Estimated by a model fitted to DFT

Crystal, Functional, Remark, Result
Pmmn TaNi3(001) on Cmcm YSi(001), estimated r2SCAN+rVV10, -, work of separation (WoS) 3.31 J m⁻²
film of orthorhombic V3B4(110) on L10 NbIr(110), estimated r2SCAN+rVV10, -, work of separation (WoS) 4.99 J m⁻²
film of trigonal CaZn2P2(10-11) on antifluorite Mg2Si(111), estimated r2SCAN+rVV10, -, work of separation (WoS) 0.93 J m⁻²
Pm-3m HoRh(110) on Pbcn Rh2S3(001), estimated r2SCAN+rVV10, this method failed a lab check: work of separation, work of separation (WoS) 2.99 J m⁻²
film of cubic TiN(100) on B2 VTc(111), estimated r2SCAN+rVV10, -, work of separation (WoS) 3 J m⁻²
P21/c As2S3(010) on P4/nmm BiOI(001), estimated r2SCAN+rVV10, -, work of separation (WoS) 0.21 J m⁻²
film of C15 YRh2(110) on tetragonal Ba2ZnN2(001), estimated r2SCAN+rVV10, this method failed a lab check: work of separation, work of separation (WoS) 1.89 J m⁻²
Fm-3m Co2MnSi(110) on Cmcm VB(010), estimated r2SCAN+rVV10, -, work of separation (WoS) 4.65 J m⁻²
film of tetragonal Mo2B(001) on B2 TiTc(100), estimated r2SCAN+rVV10, -, work of separation (WoS) 5.53 J m⁻²
film of cubic LaPt2(110) on cubic La2Hf2O7(110), estimated r2SCAN+rVV10, this method failed a lab check: work of separation, work of separation (WoS) 1.22 J m⁻²
P6222 TaGe2(0001) on P4/mmm FePt(001), estimated r2SCAN+rVV10, -, work of separation (WoS) 4.52 J m⁻²
film of tetragonal V5Si3(110) on cubic BaZrO3(110), estimated r2SCAN+rVV10, this method failed a lab check: work of separation, work of separation (WoS) 2.05 J m⁻²
film of tetragonal WSi2(101) on orthorhombic ZnGeN2(100), estimated r2SCAN+rVV10, this method failed a lab check: work of separation, work of separation (WoS) 2.42 J m⁻²
interface between Ni(111) and Ta2C(0001), estimated r2SCAN+rVV10, "this method has passed no lab check, and failed one on pairs that react", interfacial cleavage energy 5.62 J m⁻²
film of tetragonal ZrH2(101) on trigonal IrGe4(10-11), estimated r2SCAN+rVV10, -, work of separation (WoS) 1.87 J m⁻²
film of rhombohedral Bi2Te2S(0001) on cubic Mg2Sn(111), estimated r2SCAN+rVV10, -, work of separation (WoS) 0.49 J m⁻²
Fm-3m LiBr(100) on P63mc MgTe(11-20), estimated r2SCAN+rVV10, -, work of separation (WoS) 0.22 J m⁻²
film of rutile RuO2(101) on cubic YMg(100), estimated r2SCAN+rVV10, -, work of separation (WoS) 5.45 J m⁻²
I41/amd Sn(101) on P63/mmc Ru(0001), estimated r2SCAN+rVV10, -, work of separation (WoS) 3.1 J m⁻²
film of orthorhombic YAlO3(001) on perovskite YCrO3(100), estimated r2SCAN+rVV10, -, work of separation (WoS) 3.68 J m⁻²
film of L12 ScRh3(111) on monoclinic Pt3Si(11-1), estimated r2SCAN+rVV10, -, work of separation (WoS) 4.42 J m⁻²
film of tetragonal Ti2N(110) on orthorhombic Ca3AsN(110), estimated r2SCAN+rVV10, this method failed a lab check: work of separation, work of separation (WoS) 2.11 J m⁻²
Fm-3m Ni(110) on Pm-3m Ni3Si(100), estimated r2SCAN+rVV10, -, work of separation (WoS) 4.72 J m⁻²
film of bcc Mo(100) on tetragonal Ag2BaGeS4(001), estimated r2SCAN+rVV10, this method failed a lab check: work of separation, work of separation (WoS) 2.58 J m⁻²